Estimated by a model fitted to DFT

According to estimated r2SCAN+rVV10, Pm-3m SmRh(100) covered by P6/mmm TiB₂(0001) has a work of separation of 5.06 J m-2.
At the estimated r2SCAN+rVV10 level, Fm-3m Cs2GeF6(110) on Fm-3m LiI(110) shows a work of separation of 0.32 J m-2.